Q: What does ML-r2SCAN with HSE06's shift give for amorphous Zr47Hf29Si14Al10 oxide (remark: a learned potential made the glass; this method failed a lab check)?
A: The predicted optical band gap E_g from the Tauc plot is 5.3 eV.

Task: estimate the ML-r2SCAN with HSE06's shift result for amorphous Si74Mg12Y8B6 oxynitride with 40% N (remark: a learned potential made the glass; this method failed a lab check).
Answer: predicted optical band gap E_g from the Tauc plot 5.1 eV

Q: What does ML-r2SCAN with HSE06's shift give for a-Ge21Te7Se72 (remark: a learned potential made the glass; this method failed a lab check)?
A: The predicted optical band gap E_g from the Tauc plot is 1.6 eV.

Task: estimate the ML-r2SCAN with HSE06's shift result for amorphous Nb54Hf46 oxynitride with 48% N (remark: a learned potential made the glass; this method failed a lab check).
Answer: predicted optical band gap E_g from the Tauc plot 3.0 eV

Q: What does ML-r2SCAN with HSE06's shift give for a-Hf6Se94 (remark: a learned potential made the glass; this method failed a lab check)?
A: The predicted optical band gap E_g from the Tauc plot is 1.4 eV.

Task: estimate the ML-r2SCAN with HSE06's shift result for a-(Y2O3)0.613(SiO2)0.387 (remark: a learned potential made the glass; this method failed a lab check).
Answer: predicted optical band gap E_g from the Tauc plot 5.7 eV

Task: estimate the ML-r2SCAN with HSE06's shift result for a-(TeO2)0.639(Al2O3)0.238(La2O3)0.122 (remark: a learned potential made the glass; this method failed a lab check).
Answer: predicted optical band gap E_g from the Tauc plot 4.0 eV

Task: estimate the ML-r2SCAN with HSE06's shift result for a-(HfO2)0.66(TiO2)0.17(SiO2)0.08(SrO)0.09 (remark: a learned potential made the glass; this method failed a lab check).
Answer: predicted optical band gap E_g from the Tauc plot 4.4 eV

Task: estimate the ML-r2SCAN with HSE06's shift result for amorphous Sb50Se50 (remark: a learned potential made the glass; this method failed a lab check).
Answer: predicted optical band gap E_g from the Tauc plot 0.9 eV

Task: estimate the ML-r2SCAN with HSE06's shift result for a-(ZrO2)0.579(HfO2)0.328(P2O5)0.093 (remark: a learned potential made the glass; this method failed a lab check).
Answer: predicted optical band gap E_g from the Tauc plot 5.3 eV

Task: estimate the ML-r2SCAN with HSE06's shift result for a-Ge24As26Sb11Te39 (remark: a learned potential made the glass; this method failed a lab check).
Answer: predicted optical band gap E_g from the Tauc plot 0.5 eV

Task: estimate the ML-r2SCAN with HSE06's shift result for a-TaO2.143N0.238 (remark: a learned potential made the glass; this method failed a lab check).
Answer: predicted optical band gap E_g from the Tauc plot 4.0 eV

Task: estimate the ML-r2SCAN with HSE06's shift result for a-(ZrO2)0.41(Y2O3)0.205(SiO2)0.386 (remark: a learned potential made the glass; this method failed a lab check).
Answer: predicted optical band gap E_g from the Tauc plot 5.5 eV

Q: What does ML-r2SCAN with HSE06's shift give for amorphous Hf61La15Al12Ti12 oxide (remark: a learned potential made the glass; this method failed a lab check)?
A: The predicted optical band gap E_g from the Tauc plot is 4.5 eV.

Q: What does ML-r2SCAN with HSE06's shift give for a-Ti21Ge51Se28 (remark: a learned potential made the glass; this method failed a lab check)?
A: The predicted optical band gap E_g from the Tauc plot is 1.2 eV.

Task: estimate the ML-r2SCAN with HSE06's shift result for amorphous Zr60La40 oxynitride with 17% N (remark: a learned potential made the glass; this method failed a lab check).
Answer: predicted optical band gap E_g from the Tauc plot 3.7 eV

Q: What does ML-r2SCAN with HSE06's shift give for amorphous Sr87Hf13 oxide (remark: a learned potential made the glass; this method failed a lab check)?
A: The predicted optical band gap E_g from the Tauc plot is 4.1 eV.

Task: estimate the ML-r2SCAN with HSE06's shift result for a-(In2O3)0.548(SiO2)0.413(B2O3)0.04 (remark: a learned potential made the glass; this method failed a lab check).
Answer: predicted optical band gap E_g from the Tauc plot 2.9 eV

Q: What does ML-r2SCAN with HSE06's shift give for a-Ge29Te44Se27 (remark: a learned potential made the glass; this method failed a lab check)?
A: The predicted optical band gap E_g from the Tauc plot is 0.8 eV.

Task: estimate the ML-r2SCAN with HSE06's shift result for a-As16Sb30Te54 (remark: a learned potential made the glass; this method failed a lab check).
Answer: predicted optical band gap E_g from the Tauc plot 0.6 eV

Task: estimate the ML-r2SCAN with HSE06's shift result for amorphous Sn56Zn32W12 oxide (remark: a learned potential made the glass; this method failed a lab check).
Answer: predicted optical band gap E_g from the Tauc plot 3.0 eV

Task: estimate the ML-r2SCAN with HSE06's shift result for amorphous Sb30As19Si46Te5 (remark: a learned potential made the glass; this method failed a lab check).
Answer: predicted optical band gap E_g from the Tauc plot 0.6 eV

Task: estimate the ML-r2SCAN with HSE06's shift result for amorphous Ta83Ti17 oxide (remark: a learned potential made the glass; this method failed a lab check).
Answer: predicted optical band gap E_g from the Tauc plot 4.5 eV

Task: estimate the ML-r2SCAN with HSE06's shift result for a-(Nb2O5)0.757(B2O3)0.112(TiO2)0.131 (remark: a learned potential made the glass; this method failed a lab check).
Answer: predicted optical band gap E_g from the Tauc plot 4.2 eV